Estimates for ideal, clean interfaces

## Fm-3m ThP(100) on P4/nmm SrTiN2(001)
estimated r²SCAN+rVV10 results
remark: this method failed a lab check: work of separation
interfacial work of separation: 0.67 J/m²

## Cmce CoGe2(201) on Pnma CsPbBr3(010)
estimated r²SCAN+rVV10 results
remark: this method failed a lab check: work of separation
interfacial work of separation: 0.5 J/m²

## I4/mmm Pt2Si(100) on Pm-3m HoRh(110)
estimated r²SCAN+rVV10 results
interfacial work of separation: 3.4 J/m²

## tetragonal SnO(001)/cubic AlP(110) interface
estimated r²SCAN+rVV10 results
interfacial work of separation: 0.55 J/m²

## tetragonal Mo5Si3(100)/tetragonal YB4(001) interface
estimated r²SCAN+rVV10 results
interfacial work of separation: 3.98 J/m²

## cubic HfMo2(110)/cubic Pt(111) interface
estimated r²SCAN+rVV10 results
interfacial work of separation: 5.9 J/m²

## cubic YB12(111)/rhombohedral Ba3Nb2O8(0001) interface
estimated r²SCAN+rVV10 results
remark: this method failed a lab check: work of separation
interfacial work of separation: 0.42 J/m²

## P6/mmm LaCu2(10-11) on Fm-3m Pt(111)
estimated r²SCAN+rVV10 results
interfacial work of separation: 3.86 J/m²

## orthorhombic Ir3Si4(100)/cubic Au(111) interface
estimated r²SCAN+rVV10 results
interfacial work of separation: 2.35 J/m²

## cubic Pd3Sn(110)/hexagonal Ti3AlC2(0001) interface
estimated r²SCAN+rVV10 results
interfacial work of separation: 4.34 J/m²

## C2/m TaSb2(10-1) on Pm-3m TiIr3(111)
estimated r²SCAN+rVV10 results
interfacial work of separation: 2.47 J/m²

## orthorhombic GdAlO3(001)/monoclinic LiTa3O8(110) interface
estimated r²SCAN+rVV10 results
interfacial work of separation: 1.94 J/m²

## cubic NdPt2(110)/rhombohedral NaInSe2(10-14) interface
estimated r²SCAN+rVV10 results
remark: this method failed a lab check: work of separation
interfacial work of separation: 1.45 J/m²

## orthorhombic PdGe(011)/cubic HoTe(100) interface
estimated r²SCAN+rVV10 results
interfacial work of separation: 1.49 J/m²

## Mo2C(101)/Tl(0001) interface
estimated r²SCAN+rVV10 results
remark: this method has passed no lab check, and failed one on pairs that react
interfacial work of separation: 1.82 J/m²

## cubic CsH(100)/hexagonal MoS2(0001) interface
estimated r²SCAN+rVV10 results
interfacial work of separation: 0.28 J/m²

## Bi2O3(010)/V(110) interface
estimated r²SCAN+rVV10 results
remark: this method failed a lab check: a work of adhesion's change between two substrates
interfacial work of separation: 2.23 J/m²

## orthorhombic Bi2Al4O9(010)/orthorhombic YScO3(001) interface
estimated r²SCAN+rVV10 results
interfacial work of separation: 0.75 J/m²

## cubic MgAg(111)/cubic NbC(100) interface
estimated r²SCAN+rVV10 results
interfacial work of separation: 1.67 J/m²

## cubic Rb2S(110)/cubic Cu3TaSe4(100) interface
estimated r²SCAN+rVV10 results
interfacial work of separation: 0.91 J/m²

## trigonal MgAl2C2(0001)/tetragonal Cu2CdGeSe4(001) interface
estimated r²SCAN+rVV10 results
interfacial work of separation: 0.92 J/m²

## orthorhombic Pd3B(001)/orthorhombic BiVO4(010) interface
estimated r²SCAN+rVV10 results
remark: this method failed a lab check: work of separation
interfacial work of separation: 1.07 J/m²

## cubic V(100)/monoclinic Ga2O3(100) interface
estimated r²SCAN+rVV10 results
remark: this method failed a lab check: work of separation
interfacial work of separation: 2.67 J/m²

## Fm-3m Pb(111) on P6/mmm TaB2(10-12)
estimated r²SCAN+rVV10 results
interfacial work of separation: 2.24 J/m²

## R-3m As(0001) on P63mc ZnO(10-10)
estimated r²SCAN+rVV10 results
remark: this method failed a lab check: work of separation
interfacial work of separation: 0.61 J/m²

## cubic LaZn(110)/tetragonal Ir3Si(110) interface
estimated r²SCAN+rVV10 results
interfacial work of separation: 4.21 J/m²

## Pm-3m LaMg(110) on Cmcm Al2TiO5(010)
estimated r²SCAN+rVV10 results
remark: this method failed a lab check: work of separation
interfacial work of separation: 1.55 J/m²

## hexagonal Nb3Se4(10-10)/tetragonal CuAu(110) interface
estimated r²SCAN+rVV10 results
interfacial work of separation: 1.52 J/m²

## cubic Ba3SnO(110)/orthorhombic Pd3B(001) interface
estimated r²SCAN+rVV10 results
interfacial work of separation: 1.78 J/m²

## CoSi(110)/Fe(110) interface
estimated r²SCAN+rVV10 results
remark: this method has passed no lab check, and failed one on pairs that react
interfacial work of separation: 3.6 J/m²

## cubic TaC(100)/orthorhombic Rb2PtS2(011) interface
estimated r²SCAN+rVV10 results
remark: this method failed a lab check: work of separation
interfacial work of separation: 0.51 J/m²

## orthorhombic YGe3(010)/cubic Na2O(111) interface
estimated r²SCAN+rVV10 results
remark: this method failed a lab check: work of separation
interfacial work of separation: 0.67 J/m²